| compound | symmetry | method | plasma energy ħω_p [eV] |
|---|---|---|---|
| Ag3Al2SiY3 | P-62m | ML-DFT-r2SCAN | 2.99 |
| TeTi3S6 | R-3 | ML-DFT-r2SCAN | 1.84 |